Rough figures, taken from calculations and perturbed at random

{"formula": "InGaZnO4", "sg": "P2/m", "case": "N on O's site next to N on O's site, an ordered alloy", "xc": "approximate hybrid DFT (HSE06)", "transition level ε(−/2−) measured down from the CBM [eV]": 0.78}
{"formula": "4H-SiC", "sg": "#186", "case": "nearest-neighbor H_i–N_i pair", "xc": "approximate hybrid DFT (HSE06)", "remark": "N_i can rearrange into a lower defect", "E_bind for H_i• + N_i′ -> (H_i-N_i)× (> 0 is attractive) [eV]": 3.51}
{"formula": "monoclinic HfZrO4", "sg": "#7", "case": "W_Hf, ordered mixed crystal", "xc": "approximate hybrid DFT (HSE06)", "transition level ε(+/0) measured from the VBM [eV]": 3.51}
{"formula": "CuAu-I ordered InGaAs2", "sg": "P-4m2", "case": "S on As's site next to Si on In's site, an ordered alloy", "xc": "approximate hybrid DFT (HSE06)", "E_bind for neutral defects (> 0 is attractive) [eV]": -0.27}
{"formula": "orthorhombic Si2N2O", "sg": "#36", "case": "interstitial Hf diffusion, +2 charge state, unpaired electrons: 2", "xc": "approximate DFT (r2SCAN)", "E_mig along [0 0 1] [eV]": 1.05}
{"formula": "rock-salt MgO", "sg": "#225", "case": "interstitial S diffusion, neutral", "xc": "approximate DFT (r2SCAN)", "3D migration barrier [eV]": 1.22}
{"formula": "bixbyite In2O3", "sg": "#206", "case": "interstitial Zn diffusion, +2 charge state", "xc": "approximate DFT (r2SCAN)", "3D migration barrier [eV]": 0.27}
{"formula": "monoclinic HfO2", "sg": "#14", "case": "nearest-neighbor Ba_Hf–Sc_Hf pair", "xc": "approximate hybrid DFT (HSE06)", "E_bind for Ba_Hf′′ + Sc_Hf′ -> (Ba_Hf-Sc_Hf)′′′ (> 0 is attractive) [eV]": -0.32}
{"formula": "BAs", "sg": "F-43m", "case": "Br migration by the interstitial mechanism, zinc-blende, charge +1", "xc": "approximate hybrid DFT (HSE06)", "3D migration barrier [eV]": 1.03}
{"formula": "monoclinic ZrO2", "sg": "P21/c", "case": "Ta on Zr's site next to a vacancy of O", "xc": "approximate hybrid DFT (HSE06)", "E_bind for Ta_Zr× + V_O′ + 2 e⁻ -> (Ta_Zr-V_O)′′′ (> 0 is attractive) [eV]": 0.86}
{"formula": "zinc-blende SiGe", "case": "V_Si, ordered mixed crystal", "xc": "approximate hybrid DFT (HSE06)", "remark": "at or just beyond a band edge in HSE06", "transition level ε(2+/+) measured from the VBM [eV]": -0.37}
{"formula": "C-type Sc2O3", "case": "nearest-neighbor F_O–Zr_Sc pair", "xc": "approximate hybrid DFT (HSE06)", "transition level ε(+/0) measured from the VBM [eV]": 4.56}
{"formula": "rutile SnO2", "sg": "P42/mnm", "case": "Ga on Sn's site next to Ga on Sn's site", "xc": "approximate hybrid DFT (HSE06)", "E_bind for Ga_Sn× + Ga_Sn× -> (Ga_Sn-Ga_Sn)× (> 0 is attractive) [eV]": 0.01}
{"formula": "rutile TiO2", "sg": "#136", "case": "nearest-neighbor F_O–V_O pair", "xc": "approximate hybrid DFT (HSE06)", "remark": "sensitive to the host's soft mode", "E_bind for F_O× + V_O• -> (F_O-V_O)• (> 0 is attractive) [eV]": 0.03}
{"formula": "β-Si3N4", "sg": "#176", "case": "interstitial B diffusion, -1 charge state", "xc": "approximate DFT (r2SCAN)", "E_mig along [0 0 1] [eV]": 1.52}
{"formula": "α-quartz SiO2", "sg": "P3221", "case": "N on O's site next to interstitial Na", "xc": "approximate hybrid DFT (HSE06)", "transition level ε(+/0) measured from the VBM [eV]": 2.62}
{"formula": "wurtzite GaN", "case": "nearest-neighbor Mn_Ga–Zn_Ga pair", "xc": "approximate hybrid DFT (HSE06)", "E_bind for neutral defects (> 0 is attractive) [eV]": 0.7}
{"formula": "zinc-blende GaAs", "case": "nearest-neighbor C_As–V_Ga pair", "xc": "approximate hybrid DFT (HSE06)", "remark": "C_As–v_Ga(0) can rearrange into a lower defect; the host may rearrange around C_As–v_Ga(0); C_As–v_Ga can rearrange into a lower defect; v_Ga can rearrange into a lower defect", "E_bind for C_As′ + V_Ga× + h⁺ -> (C_As-V_Ga)× (> 0 is attractive) [eV]": -0.12}
{"formula": "hafnon (HfSiO4)", "case": "nearest-neighbor P_Si–Y_Hf pair", "xc": "approximate hybrid DFT (HSE06)", "E_bind for P_Si′ + Y_Hf′ -> (P_Si-Y_Hf)′′ (> 0 is attractive) [eV]": -0.37}
{"formula": "cubic InP", "sg": "#216", "case": "nearest-neighbor Mg_In–Zn_In pair", "xc": "approximate hybrid DFT (HSE06)", "transition level ε(0/2−) measured from the VBM [eV]": -0.21}
{"formula": "zinc-blende GaP", "sg": "#216", "case": "interstitial Pt diffusion, neutral", "xc": "approximate DFT (r2SCAN)", "3D migration barrier [eV]": 0.77}
{"formula": "zircon-type ZrSiO4", "case": "V_O", "xc": "approximate hybrid DFT (HSE06)", "transition level ε(2+/0) measured from the VBM [eV]": 2.86}
{"formula": "2H-WSe2", "sg": "P63/mmc", "case": "Ta on W's site next to a vacancy of W", "xc": "approximate hybrid DFT (HSE06)", "E_bind for Ta_W′ + V_W× + h⁺ -> (Ta_W-V_W)× (> 0 is attractive) [eV]": 0.53}
{"formula": "c-Si", "case": "nearest-neighbor As_Si–Cl_i pair", "xc": "approximate hybrid DFT (HSE06)", "transition level ε(2+/0) measured from the VBM [eV]": 0.24}